F-43m ScPtSb(110)/Fd-3m ZnGa₂O₄(110) heterostructure, coincidence cell 2
functional: ML-r2SCAN+rVV10 with HSE06 band edges
VBM of ScPtSb relative to ZnGa₂O₄: 3.76 eV

CIr₇(211) surface (space group Fm-3m)
functional: ML-RPBE
ΔE_H (RPBE): -0.49 eV